Estimated by a model fitted to DFT

- HfZrO4 (Pc), In_Zr substitution paired with a V_Zr vacancy, an ordered alloy: ML-predicted HSE06 (remark: shallow levels aren't counted) location of ε(-3/-5) above the valence band edge 2.18 eV
- 2H-MoS2 (P63/mmc), carbon at a sulfur site beside bromine at a sulfur site: ML-predicted HSE06 (remark: shallow levels aren't counted) +1/0 charge-state transition energy above the VBM 0.2 eV
- wurtzite GaN, Al substituting for Ga next to W substituting for Ga: estimated HSE06 (remark: shallow levels aren't counted) transition level above valence band (+3/+2) 1.2 eV
- monoclinic HfO2 (P21/c), substitutional Cu on the Hf sublattice next to substitutional Se on the O sublattice: surrogate HSE06 (remark: shallow levels aren't counted) -1/-2 ionization level above the VBM 2.95 eV
- α-Al2O3, C replacing an O atom paired with a vacancy on the Al site: ML-HSE06 (remark: shallow levels aren't counted) transition level above valence band (+1/-1) 3.09 eV
- β-Ga2O3, extra Li atom between lattice sites and the Ga vacancy on neighbouring sites: estimated HSE06 (remark: shallow levels aren't counted) (0/-1) level measured from the valence band maximum 1.33 eV
- h-BN (P63/mmc), 1NN complex of Na at an interstitial site with an interstitial K atom: ML-estimated HSE06 (remark: shallow levels aren't counted) transition level above valence band (+2/0) 3.54 eV
- wurtzite AlN, substitutional Mn on the Al site adjacent to substitutional Fe on the Al site: ML-estimated HSE06 (remark: shallow levels aren't counted) thermodynamic +2/+1 level above the valence band 0.48 eV
- zinc-blende GaAs, manganese interstitial beside oxygen in place of one arsenic atom: estimated HSE06 (remark: shallow levels aren't counted) transition level above valence band (+2/+1) 0.26 eV
- m-ZrO2, C at an O site paired with P in place of one Zr atom: surrogate HSE06 (remark: shallow levels aren't counted) E(+5/+3) − E_VBM 2.43 eV
- 4H-SiC, platinum at a silicon site paired with a V_Si vacancy: ML-HSE06 (remark: shallow levels aren't counted) transition level for +1/0 relative to the VBM 0.38 eV
- zinc-blende InP, Fe_i defect next to Fe at an interstitial site: ML-estimated HSE06 (remark: shallow levels aren't counted) transition level above valence band (+2/+1) 0.69 eV
- anatase TiO2, As substituting for Ti paired with Mg replacing a Ti atom: ML-predicted HSE06 (remark: shallow levels aren't counted) +1/-1 ionization level above the VBM 1.14 eV
- rock-salt MgO, Sn at a Mg site paired with interstitial Cr: ML-estimated HSE06 (remark: shallow levels aren't counted) +5/+4 level, VBM-referenced 1.07 eV
- crystalline InGaZnO4, with Ga and Zn ordered in rows, W on In's site next to Zr on In's site: estimated HSE06 (remark: shallow levels aren't counted) +3/+2 charge-state transition energy above the VBM 2.37 eV
- rutile SnO2 (P42/mnm), Sc_Sn substitutional defect next to the F_O substitutional defect: estimated HSE06 (remark: shallow levels aren't counted) +2/+1 thermodynamic level (from VBM) 0.06 eV
- α-quartz SiO2, interstitial Cu next to interstitial H: ML-HSE06 (remark: shallow levels aren't counted) E(+2/0) − E_VBM 3.42 eV
- bixbyite In2O3 (Ia-3), germanium in place of one indium atom paired with a beryllium interstitial: ML-predicted HSE06 (remark: shallow levels aren't counted) location of ε(+3/+1) above the valence band edge 2.51 eV
- In0.5Ga0.5As, with In and Ga in alternate (001) planes (the real alloy is mostly random), barium replacing a gallium atom paired with substitutional oxygen on the arsenic sublattice: ML-HSE06 (remark: shallow levels aren't counted) +1/0 level, VBM-referenced 0.01 eV
- HfSiO4 (I41/amd), C_Si substitutional defect and the Nb-on-Si substitution side by side: ML-predicted HSE06 (remark: shallow levels aren't counted) transition level above valence band (+1/0) 4.53 eV
- diamond, Bi replacing a C atom paired with a H interstitial: surrogate HSE06 (remark: shallow levels aren't counted) +1/0 level, VBM-referenced 1.75 eV
- cubic BAs (F-43m), As_B-Cl_As pair: ML-predicted HSE06 (remark: shallow levels aren't counted) location of ε(+2/+1) above the valence band edge 0.75 eV
- 2H-WSe2 (P63/mmc), Ti on the W sublattice as a nearest neighbour of a vacant Se site: ML-HSE06 (remark: shallow levels aren't counted) 0/-1 ionization level above the VBM 0.21 eV
- cubic Y2O3 (Ia-3), Zn on Y's site next to interstitial vanadium (V, which isn't a vacancy): ML-predicted HSE06 (remark: shallow levels aren't counted) E(+1/0) - E$_{VBM}$ 3.63 eV
- quartz-type GeO2, 1NN complex of a single Mn atom replacing Ge with the Sr-on-Ge substitution: ML-estimated HSE06 (remark: shallow levels aren't counted) transition level above valence band (-2/-3) 5.44 eV
- antiferrodistortive SrTiO3, substitutional P on the O site adjacent to the Ti vacancy: surrogate HSE06 (remark: shallow levels aren't counted) +3/+1 level relative to the VBM 1.74 eV
- beta-Si3N4, C_Si-Cr_i complex: surrogate HSE06 (remark: shallow levels aren't counted) (-2/-3) level measured from the valence band maximum 5.09 eV
- wurtzite ZnO, Fe on Zn's site next to interstitial F: ML-estimated HSE06 (remark: shallow levels aren't counted) location of ε(+1/0) above the valence band edge 0.53 eV
- silicon, Au-on-Si substitution and Ag at a site normally held by Si side by side: ML-HSE06 (remark: shallow levels aren't counted) ε(-1/-2) referenced to the valence band edge 1.05 eV
- fluorite CaF2, N_i defect with the H_i defect as its nearest neighbour: ML-estimated HSE06 (remark: shallow levels aren't counted) 0/-2 ionization level above the VBM 7.25 eV
- bixbyite Sc2O3, nearest-neighbor pair of an extra, interstitial cobalt atom and titanium in place of one scandium atom: ML-predicted HSE06 (remark: shallow levels aren't counted) transition level above valence band (0/-1) 5.1 eV
- zinc-blende CdTe (F-43m), I substituting for Te paired with one P atom in place of a host Cd atom at nearest-neighbour distance: ML-HSE06 (remark: shallow levels aren't counted) ε(+2/0) above the valence band maximum 0.91 eV